# Learned estimates of DFT results for materials that may not exist (not calculations)

When KSc2(CrO4)2(OH)2 (C2/m) is calculated with ML-r²SCAN and HSE06, the ion-clamped dielectric constant is 3.39.
We ran ML-HSE06 + SOC on the In0.5625Al0.25Ga0.1875As0.25P0.75/Ga0.6875In0.3125As interface, (001) orientation, at the in-plane lattice constant of InAs0.3125P0.6875 (remark: this method failed a lab check) and found that its conduction band discontinuity ΔEc (positive if higher in In0.3125Ga0.6875As) is -0.54 eV.
We ran ML-r2SCAN on a stack with a mixed oxide of zirconium (75%) and dysprosium (25%) between amorphous SiO2 and amorphous HfO2 (remark: a learned potential made the glass; this method failed a lab check; the HfO2 is largely crystalline) and found that its ΔVth is -0.156 V.
We ran ML-r²SCAN+rVV10 on a-Si0.55K0.19B0.14Al0.12O1.585 (remark: a learned potential made the glass) and found that its Young's modulus E is 43.0 GPa.
When AuBi3Se2 (#164) is calculated with ML-HSE06, the estimated bandgap energy is 0.00 eV.
When CI3Li4NO (#62) is calculated with ML-HSE06, the estimated bandgap energy is 5.18 eV.
When a-In59P9Te32 is calculated with ML-r²SCAN+rVV10 (remark: a learned potential made the glass), the ρ is 6.00 g/cc.
We ran ML-r²SCAN+rVV10 on C7H12Li4O5 (P21) and found that its CBM effective mass is 5.0 m_e.